Approximate values: calculated results with some random noise added.

Entry for the Mo Σ5(310) grain boundary with substitutional O at the tight site: approximate r2SCAN (Ansatz, on a learned potential's structure, grain ang: 16, mesh ang: 48, relaxed ang: 10) segregation energy per defect = -2.01 eV.
We consider the S-doped Σ13(510) Mo grain boundary (interstitial positions 1 and 2 both occupied), for which the approximate LDA (VASP, on a learned potential's structure) segregation energy per defect is -2.26 eV.
The segregation energy per defect obtained with approximate r2SCAN (Ansatz, on a learned potential's structure, mesh ang: 32) for a Σ5(210) grain boundary in Cu with C in hole 2 and S for its roomy atom is -0.24 eV.
According to approximate r2SCAN (Ansatz, relaxing), the segregation energy per defect for a Σ5(310) grain boundary in Cu with C in hole 1 and C in hole 3 and C for its roomy atom, in a 2-fold cell equals -1.36 eV.
The approximate DFT (r2SCAN) segregation energy per defect for the Ru (11-22) grain boundary with C at interstitial site 1 is about -0.7 eV.
The segregation energy per defect that approximate LDA (VASP, on a learned potential's structure, mesh ang: 32) assigns to the Ru (10-11) grain boundary with O at interstitial site 1 is -1.3 eV.
At the approximate LDA (VASP, on a learned potential's structure, mesh ang: 32) level, the segregation energy per defect for Ir Σ11(113) with N_i at GB site 3 is -1.1 eV.
Within the approximate r2SCAN (Ansatz, on a learned potential's structure, mesh ang: 32) approximation, the segregation energy per defect for a (10-13) Ru GB with S solute occupying the substitutional site with less free volume takes the value -0.87 eV.
For a system consisting of the Cu Σ11(332) grain boundary with O at interstitial site 1 and S substituted at the tight site, the approximate r2SCAN (Ansatz, on a learned potential's structure, mesh ang: 32) segregation energy per defect is about 0.07 eV.
For a Σ27(115) grain boundary in Cu with C in hole 1 and C for its roomy atom, in a 2-fold cell, the segregation energy per defect at the approximate DFT (r2SCAN) level of theory is -0.99 eV.
At the approximate DFT (r2SCAN) level, the segregation energy per defect for a Σ5 (310) CSL boundary in Cu with O-for-Cu substitution at the large-volume site is about -0.79 eV.
The approximate DFT (r2SCAN) result for the segregation energy per defect of a (10-12) grain boundary in Ru with S in hole 2, in a 2-fold cell is about -1.33 eV.
